Learned estimates of DFT results.

ML-r²SCAN gives tetragonal CoBe3 [P4/mmm] a resistivity ρ at 300 K of 8.7 uOhm cm.